Values estimated by a neural network for possibly hypothetical materials (not calculations):

Task: estimate the ML-r²SCAN+rVV10 result for SrTiO₃(100) deposited on MoO₃(100) (remark: this method failed a lab check).
Answer: work of separation per unit area 0.50 J/m²

Task: estimate the ML-r²SCAN with HSE06 band edges result for ZrN/CdS(101̄0) (remark: this method failed a lab check).
Answer: n-type barrier height 0.11 eV

Q: What does ML-r2SCAN meta-GGA give for tetragonal Ag16 In4 Mg4 Sn1 Zr1 [P4/mmm, no. 123]?
A: The enthalpy of formation is -0.09 eV/atom.

Q: What does ML-r2SCAN meta-GGA give for rhombohedral Au4 Ca7 La10 Pt3 [R3, no. 146]?
A: The enthalpy of formation is -0.63 eV/atom.